Machine-learning estimates, not calculations

Cmcm ZrSi2(021) on Pm-3m HfRu(111) by surrogate r2SCAN+rVV10 → work of separation 4.65 J/m^2
film of SrCl2(111) on NbFeSb(110) by surrogate r2SCAN+rVV10 → work of separation 0.56 J/m^2
film of ScPt3(100) on Bi2TeO5(100) by surrogate r2SCAN+rVV10 (remark: this method failed a lab check: work of separation) → work of separation 1.9 J/m^2
Pm-3m PrMg(100) on P6/mmm NdGa2(10-12) by surrogate r2SCAN+rVV10 → work of separation 2.32 J/m^2
film of BaWO4(001) on La4Ti3O12(10-14) by surrogate r2SCAN+rVV10 → work of separation 0.95 J/m^2
film of Ac(111) on Cu3Ge(100) by surrogate r2SCAN+rVV10 → work of separation 2.47 J/m^2
P4/mcc TaTe4(100) on Fm-3m Al(111) by surrogate r2SCAN+rVV10 → work of separation 0.62 J/m^2
film of tetragonal ZrO2(101) on Li2CeP2(0001) by surrogate r2SCAN+rVV10 → work of separation 0.67 J/m^2
film of PtCoO2(01-12) on hexagonal BN(0001) by surrogate r2SCAN+rVV10 (remark: this method failed a lab check: work of separation) → work of separation 0.4 J/m^2
Zr(0001) on ZrSi(210) (FeB structure) by surrogate r2SCAN+rVV10 (remark: this method has passed no lab check, and failed one on pairs that react) → work of separation 3.59 J/m^2
I222 Ag2BaSnSe4(001) on R-3m RbTmO2(10-14) by surrogate r2SCAN+rVV10 → work of separation 0.54 J/m^2
film of Nb2C(201) on Tl(0001) by surrogate r2SCAN+rVV10 → work of separation 2.09 J/m^2